We note that gadolinium iron aluminum silicide (Gd₂FeAl₄Si₂) has an ML-estimated electrical resistivity of 215 μΩ cm.
Q: What is the ML-estimated resistivity of V₅Sn₃ intermetallic?
A: 262 μΩ·cm.